Neural-network predictions for known or invented materials (not first-principles results)

## yttrium orthotantalate (Cmc2_1), (110)-oriented surface, from the bulk band edges
ML-r2SCAN results
ionization potential: 6.4 eV